Machine-learning estimates:

Au(110)/ML WSe2 contact / ML-r2SCAN+rVV10 / unrelaxed work of adhesion 0.75 J/m2
Td-WTe2/ML HfS2 contact / ML-r2SCAN+rVV10 / unrelaxed work of adhesion 0.25 J/m2
monolayer SnS2 on Nb(110) / ML-r2SCAN+rVV10 / unrelaxed work of adhesion 8.47 J/m2
monolayer BiOBr on Ta2Se / ML-r2SCAN+rVV10 / unrelaxed work of adhesion 0.27 J/m2
RhTe2/ML BiOBr contact / ML-r2SCAN+rVV10 / unrelaxed work of adhesion 0.23 J/m2
CoSi2(110)/ML Bi2Te3 contact / ML-r2SCAN+rVV10 / unrelaxed work of adhesion 1.11 J/m2
RuAl(110)/ML ZrS2 contact / ML-r2SCAN+rVV10 / unrelaxed work of adhesion 1.99 J/m2
NiSi2(111)/ML PdSe2 contact / ML-r2SCAN+rVV10 / unrelaxed work of adhesion 1.84 J/m2
monolayer WSi2N4 on Ag(100) / ML-r2SCAN+rVV10 / unrelaxed work of adhesion 0.43 J/m2
RhTe2/ML ZrS2 contact / ML-r2SCAN+rVV10 / unrelaxed work of adhesion 0.28 J/m2
NbS2/ML ZrS3 contact / ML-r2SCAN+rVV10 / unrelaxed work of adhesion 0.28 J/m2
Os(0001)/ML PtTe2 contact / ML-r2SCAN+rVV10 / unrelaxed work of adhesion 1.83 J/m2
NbC(100)/ML MoTe2 contact / ML-r2SCAN+rVV10 / unrelaxed work of adhesion 0.74 J/m2
Bi(01-12)/ML MoSe2 contact / ML-r2SCAN+rVV10 / unrelaxed work of adhesion 0.36 J/m2
RhTe2/ML Sb2Te3 contact / ML-r2SCAN+rVV10 / unrelaxed work of adhesion 0.35 J/m2
1T-TaS2/ML BiOCl contact / ML-r2SCAN+rVV10 / unrelaxed work of adhesion 0.23 J/m2
Mo(110)/ML PtTe2 contact / ML-r2SCAN+rVV10 / unrelaxed work of adhesion 1.95 J/m2
V(110)/ML antimonene contact / ML-r2SCAN+rVV10 / unrelaxed work of adhesion 1.89 J/m2
monolayer PtSe2 on Re(10-10) / ML-r2SCAN+rVV10 / unrelaxed work of adhesion 3.55 J/m2
monolayer BiOI on Ga(010) / ML-r2SCAN+rVV10 / unrelaxed work of adhesion 0.26 J/m2
Ru(0001)/ML antimonene contact / ML-r2SCAN+rVV10 / unrelaxed work of adhesion 1.94 J/m2
monolayer Bi2Se3 on Cd(0001) / ML-r2SCAN+rVV10 / unrelaxed work of adhesion 0.49 J/m2
Sb(01-12)/ML SnS contact / ML-r2SCAN+rVV10 / unrelaxed work of adhesion 0.43 J/m2
Mo(110)/ML phosphorene contact / ML-r2SCAN+rVV10 / unrelaxed work of adhesion 4.83 J/m2
Zn(10-10)/ML PbI2 contact / ML-r2SCAN+rVV10 / unrelaxed work of adhesion 0.25 J/m2
Ni(100)/ML PtTe2 contact / ML-r2SCAN+rVV10 / unrelaxed work of adhesion 1.89 J/m2
Cu(110)/ML arsenene contact / ML-r2SCAN+rVV10 / unrelaxed work of adhesion 1.26 J/m2
CoSi2(110)/ML phosphorene contact / ML-r2SCAN+rVV10 / unrelaxed work of adhesion 1.93 J/m2
monolayer Bi2Te3 on Ru(10-11) / ML-r2SCAN+rVV10 / unrelaxed work of adhesion 2.98 J/m2
Al(100)/ML WSSe (S side down) contact / ML-r2SCAN+rVV10 / unrelaxed work of adhesion 0.39 J/m2
Ti(10-11)/ML Bi2Se3 contact / ML-r2SCAN+rVV10 / unrelaxed work of adhesion 5.96 J/m2
Pd(100)/ML WSSe (Se side down) contact / ML-r2SCAN+rVV10 / unrelaxed work of adhesion 1.32 J/m2